Predictions of a model fitted to DFT for known or invented materials.

Q: What does ML-r2SCAN+rVV10 give for Ge5PTe4 (I4/mmm)?
A: The imaginary part of the interband dielectric function at 0.75 eV is 39.5.

Q: What does ML-r2SCAN give for LaY2Mg16V (I212121)?
A: The imaginary part of the interband dielectric function at 0.75 eV is 69.

Q: What does ML-r2SCAN give for Mg4Ni3Cd (R3m)?
A: The imaginary part of the interband dielectric function at 0.75 eV is 41.5.

Q: What does ML-r2SCAN give for Ir2In (I4/mmm)?
A: The imaginary part of the interband dielectric function at 0.75 eV is 38.6.

Q: What does ML-r2SCAN give for TmFe2IrRh (P-4)?
A: The imaginary part of the interband dielectric function at 0.75 eV is 40.5.

Task: estimate the ML-r2SCAN result for ScRuCaIn (F-43m).
Answer: imaginary part of the interband dielectric function at 0.75 eV 41.9

Q: What does ML-r2SCAN give for Sr2CaGa3Pb (Fmmm)?
A: The imaginary part of the interband dielectric function at 0.75 eV is 14.3.

Q: What does ML-r2SCAN give for LaAu3Zn2 (C2/m)?
A: The imaginary part of the interband dielectric function at 0.75 eV is 67.

Q: What does ML-r2SCAN give for Sc2Ag2In3 (C2/m)?
A: The imaginary part of the interband dielectric function at 0.75 eV is 46.3.

Q: What does ML-r2SCAN give for LaVCu (P-62m)?
A: The imaginary part of the interband dielectric function at 0.75 eV is 57.

Q: What does ML-r2SCAN give for BaSr4Mg5 (P4/mmm)?
A: The imaginary part of the interband dielectric function at 0.75 eV is 25.5.

Q: What does ML-r2SCAN give for Ca5Al5In (P-3m1)?
A: The imaginary part of the interband dielectric function at 0.75 eV is 47.7.

Task: estimate the ML-r2SCAN result for CaMgGaCu2 (R3m).
Answer: imaginary part of the interband dielectric function at 0.75 eV 36.2

Q: What does ML-r2SCAN give for Y2Rh (P4_2/mnm)?
A: The imaginary part of the interband dielectric function at 0.75 eV is 40.0.

Task: estimate the ML-r2SCAN result for VPd6Cu5 (Cmmm).
Answer: imaginary part of the interband dielectric function at 0.75 eV 58

Q: What does ML-r2SCAN give for La3Pt2As2P3 (I4/mmm)?
A: The imaginary part of the interband dielectric function at 0.75 eV is 19.8.

Q: What does ML-r2SCAN give for La3Al9ZnIn27 (C2/m)?
A: The imaginary part of the interband dielectric function at 0.75 eV is 124.

Task: estimate the ML-r2SCAN result for La4Ce2Ag21PtAu2 (I4/mmm).
Answer: imaginary part of the interband dielectric function at 0.75 eV 58

Q: What does ML-r2SCAN give for La2RhSn2 (C2/m)?
A: The imaginary part of the interband dielectric function at 0.75 eV is 29.7.

Task: estimate the ML-r2SCAN result for Sr2Au2In (P4/mbm).
Answer: imaginary part of the interband dielectric function at 0.75 eV 40.9

Q: What does ML-r2SCAN give for Zr4Ga2Re2C3 (P-6m2)?
A: The imaginary part of the interband dielectric function at 0.75 eV is 32.6.

Task: estimate the ML-r2SCAN+rVV10 result for praseodymium arsenide (Fm-3m).
Answer: imaginary part of the interband dielectric function at 0.75 eV 7.7

Q: What does ML-r2SCAN give for Hf3ZrRu4 (Pmmm)?
A: The imaginary part of the interband dielectric function at 0.75 eV is 23.5.

Q: What does ML-r2SCAN give for Ni9Ga3C (P4/mmm)?
A: The imaginary part of the interband dielectric function at 0.75 eV is 61.